In place of calculations or measurements, all entries below give a machine-learned model's estimate of what the named method would yield. Some random noise has been added.

Based on ML-predicted HSE06, the neutral-pair binding energy for the 1NN complex of a single Nb atom replacing Hf with a vacancy on the Si sublattice in hafnon, HfSiO4 is estimated at 4.3 eV.
The minimum segregation energy (interface minus semiconductor interior, at the most favourable site) that ML-predicted r2SCAN assigns to B at an interstitial site at an interface site in the Sn/Ge(111) stack (remark: an idealized interface) is about -2.12 eV.
Method: ML-predicted HSE06; property: pair stabilization energy (energy saved by combining two neutral defects into a neutral complex); structure: the 1NN complex of Pt substituting for Ga with an interstitial Na atom in zinc-blende GaSb; value: about 0.80 eV.
Modelling an extra Ag atom between lattice sites bound to a vacancy with three N on neighbouring lattice sites in Si with ML-predicted HSE06, one finds that the trapping energy (energy released when the neutral cluster binds one more neutral interstitial) is about 3.1 eV.
ML-predicted r2SCAN puts the segregation energy per dopant atom for one W atom in an interstitial position at the plane of contact between Mo3Ge and Si(110) (remark: an idealized interface) at -3.2 eV.
The ML-predicted HSE06 prediction for the complex binding energy (sum of the two neutral formation energies minus that of the neutral pair) of an interstitial Ti atom directly beside an extra Au atom between lattice sites in CdTe is 1.36 eV.
The capture energy (drop in energy on adding one neutral interstitial to the neutral cluster) obtained with ML-predicted HSE06 for the vacancy-dopant cluster Mg4V in Si with an extra Ni atom between lattice sites attached is 2.09 eV.
The interface segregation energy that ML-predicted r2SCAN assigns to Mg occupying one Si site sitting between the TiCu film and the Si(001) surface (remark: an idealized interface) is -3.0 eV.
The short answer is that the ML-predicted HSE06 neutral binding energy (referenced to the two isolated neutral defects, positive if pairing is favoured) for crystalline InGaZnO4, with Ga and Zn ordered in rows containing Ca at a site normally held by Zn and a single Au interstitial as nearest neighbours is about 0.1 eV.
[ML-predicted r2SCAN] The segregation energy (dopant energy at the best interface site minus that inside the semiconductor) for an interface between Na and SiGe(001) containing Cu at an interstitial site (remark: an idealized interface) is about -1.09 eV.
If ML-predicted r2SCAN is used for an overlayer of CuAu(101) on calcium hexaboride-type YB6(111) with a sheet density of 5.2e14 H atoms per cm² at the buried interface (remark: not checked against measurements), the resulting relaxed separation work is 1.12 J/m2.
For the relaxed interfacial work of separation of Mo(110) bonded to baddeleyite-type HfO2(111) with H at 6.2 atoms per nm² in between (remark: not checked against measurements), ML-predicted r2SCAN yields about 0.57 J/m2.
The dopant segregation energy (positive if the dopant prefers the semiconductor interior to every interface site) that ML-predicted r2SCAN assigns to the ErGa3/Ge(001) interface with the N_i defect (remark: an idealized interface) is -2.94 eV.
For S at a site normally held by Si at the plane of contact between Sr and SiGe(001) (remark: an idealized interface), the best-site segregation energy (interface minus semiconductor interior) expected from ML-predicted r2SCAN is -4.78 eV.
